Surrogate-model predictions

With surrogate HSE06, we obtain for diffusion of the La_Si-V_Si complex in 4H-silicon carbide in P63mc (q = -1) a migration barrier of 4.76 eV.